Task: estimate the ML-r²SCAN+rVV10 result for H9 Ir2 Li3 in I-42d (temperature: 300).
Answer: mean lattice thermal conductivity with one isotope of each element at 300 K by the Boltzmann equation in r2SCAN 2.4 W/(m K)

Task: estimate the ML-r²SCAN result for C10H13CuN3O6 in P-1.
Answer: mean lattice thermal conductivity with one isotope of each element at 300 K by the Boltzmann equation in r2SCAN 1.8 W/(m K)